Estimates for ideal, clean interfaces

At the ML-predicted r2SCAN+rVV10 level, a film of Co2MnSi(111) [Fm-3m] on Ni3Ge(100) [Pm-3m] shows a work of separation per unit area of 4.5 J m-2.

At the ML-predicted r2SCAN+rVV10 level, Sr(111) on a Co2Si-structured Ni2Si(100) substrate (remark: this method has passed no lab check, and failed one on pairs that react) shows an interface separation energy of 2.5 J m-2.

According to ML-predicted r2SCAN+rVV10, a film of BaSnO3(100) [Pm-3m] on InGaSb2(001) [P-4m2] [zincblende (100)] has a work of separation per unit area of 1.2 J m-2.

According to ML-predicted r2SCAN+rVV10, a film of LaAsTe(001) [Pnma] on AgLaOS(001) [P4/nmm] has a work of separation per unit area of 1.6 J m-2.

At the ML-predicted r2SCAN+rVV10 level, Fm-3m CaF2(111) on F-43m GaN(111)B shows a work of separation per unit area of 1.2 J m-2.

According to ML-predicted r2SCAN+rVV10, Ce(111) on TiAl-ended Ti3AlC(001) (antiperovskite structure) (remark: this method has passed no lab check, and failed one on pairs that react) has an interface separation energy of 2.6 J m-2.

According to ML-predicted r2SCAN+rVV10, a film of NbAs(001) [I41md] on Ba2MgWO6(100) [Fm-3m] (remark: this method failed a lab check: work of separation) has a work of separation per unit area of 2.1 J m-2.

At the ML-predicted r2SCAN+rVV10 level, a film of TaNi3(100) [Pmmn] on TbZn(110) [Pm-3m] shows a work of separation per unit area of 3.4 J m-2.